{"formula": "HgC2NH2I2", "sg": "P21/m", "case": "at T = 300 K", "xc": "ML-r²SCAN+rVV10", "κ_L (isotopically pure) [W m-1 K-1]": 0.69}
{"formula": "CoPO4·H2O", "sg": "C2/c", "case": "at T = 300 K", "xc": "ML-r²SCAN+U", "κ_L (isotopically pure) [W m-1 K-1]": 6.3}
{"formula": "SrSm2Sc2S7", "sg": "Fdd2", "case": "at 300 K", "xc": "ML-DFT (r2SCAN)", "κ_L (isotopically pure) [W m-1 K-1]": 1.59}
{"formula": "Hf1 S4 Se1 Y2", "sg": "Pnma", "case": "temperature: 300", "xc": "ML-DFT (r2SCAN)", "isotope-pure κ_ph at T = 300 K, averaged over directions (BTE, r2SCAN) [W m-1 K-1]": 2.60}